crystal; space group; system; theory; remark; result
Sr3Ni2O7; Pmm2; -; ML-hybrid DFT (HSE06); -; estimated band gap 0.00 eV
P63/mmc Hf(0001) on Pm-3m CsPbF3(100); -; -; ML-r2SCAN+rVV10 with HSE06 band edges; this method failed a lab check; electron barrier 1.57 eV
LiAl3AgPd9; P6_3/mmc; neutral vacant aluminum site (VAl), Al-rich; ML-DFT (r2SCAN); -; formation energy 3.34 eV
amorphous Te11.9Pb11.9Si8.4La6.1O61.7; -; -; ML-r2SCAN with HSE06's shift; "a learned potential made the glass; this method failed a lab check"; estimated Tauc gap 3.70 eV
KLiS; P4/nmm; -; ML-hybrid DFT (HSE06); -; electronic permittivity 3.38
YNiTa3; Cmmm; (010) face; ML-DFT (r2SCAN); -; adsorption energy of O by r2SCAN -3.23 eV
silver chloride (100) (Fm-3m)/HgCdTe2(001) (P-4m2) [zincblende (100)] junction; -; -; ML-r2SCAN+rVV10; this method failed a lab check; work of separation 0.48 J/m²
amorphous Zn40In40Hf20 oxide; -; -; ML-r2SCAN+rVV10; a learned potential made the glass; density 7.09 g/cm³
Hg2Pd2Mg; C2/c; (010) face; ML-DFT (r2SCAN); -; surface energy 0.82 J/m2
Li2Te2S; C2/m; (001) surface; ML-r2SCAN+rVV10; -; surface energy 0.23 J/m2
Ba2TiS4; P2_1/m; niobium-for-titanium substitution (NbTi); ML-hybrid DFT (HSE06); further charges may be stable; transition level above valence band (0/-1) 3.21 eV
Sc4Ti3Nb12S21; P-62m; -; ML-r2SCAN, from the Fermi surface; -; mean plasma frequency 1.14 eV
Sr2VO4F; Pc; -; ML-DFT (r2SCAN); without LO-TO splitting; highest zone-center phonon frequency 892 cm-1
dysprosium(10-10) (P6_3/mmc)/copper niobium selenide (100) (P-43m); -; -; ML-r2SCAN+rVV10 with HSE06 band edges; "this method failed a lab check; 4f levels left out"; electron barrier 0.71 eV
Pt3Cd2Sn2; C2/m; -; ML-DFT (r2SCAN); -; plasma frequency 5.61 eV
CsLi4VMo2F18; P2_1; -; ML-r2SCAN+U; -; mean electron effective mass 45 m_e
interface of KTa0.5Sb0.5O3 with KNb0.25Sb0.75O3 grown on KNb0.25Sb0.75O3(001); -; -; an ML model of a dielectric-dependent hybrid with spin–orbit coupling; this method failed a lab check; electron barrier from the first layer into the second -1.92 eV
ZnTe/In0.5Ga0.5As on GaAs(110); -; -; ML-HSE06 with spin–orbit coupling; this method failed a lab check; hole barrier from the first layer into the second 0.13 eV
PdRh2Te6; Cm; -; ML-DFT (PBEsol); -; shear modulus 30.7 GPa
amorphous Zr24.4Ga15.6O35.4N24.6; -; -; ML-DFT (r2SCAN); a learned potential made the glass; static dielectric constant 22.6
nickel disilicide (111)/1L-SnO contact; -; -; ML-r2SCAN+rVV10 with HSE06 band edges; this method failed a lab check; electron barrier 1.65 eV
SrTi(PO4)2; C2/c; (20-1) surface, from the bulk band edges; ML-hybrid DFT (HSE06); -; ionization energy 9.24 eV
Ga3O3(PO4); R3m; Si on Ga's site, in the growth that favours it most; ML-r2SCAN with HSE06 band edges; further charges may be stable; formation energy with Fermi level in mid gap 0.07 eV
InZrF5; C2/c; In–Zr antisite pair, charge: 0; ML-DFT (r2SCAN); -; energy to exchange two nearby atoms 2.31 eV